Machine-learning estimates, not calculations

We ran ML-estimated HSE06 on the Be_Hf substitutional defect adjacent to the Re-on-Hf substitution in polar orthorhombic HfO2 (remark: shallow levels aren't counted) and found that its transition level above valence band (-4/-5) is 5.46 eV.
When F on the C site beside substitutional Au on the Si sublattice in 4H-SiC is calculated with ML-predicted HSE06 (remark: shallow levels aren't counted), the ε(+2/+1) above the valence band maximum is 0.65 eV.
We ran estimated HSE06 on Ga on Zr's site next to W on Zr's site in monoclinic ZrO2 (remark: shallow levels aren't counted) and found that its E(+3/+2) − E_VBM is 0.17 eV.
We ran ML-HSE06 on Zn at an Al site next to an extra, interstitial F atom in alpha-Al2O3 (R-3c) (remark: shallow levels aren't counted) and found that its thermodynamic charge transition level (0/-1) from the valence band is 1.41 eV.
We ran estimated HSE06 on the Li_Al-Ni_i complex in wurtzite AlN (remark: shallow levels aren't counted) and found that its transition level above valence band (-1/-2) is 4.04 eV.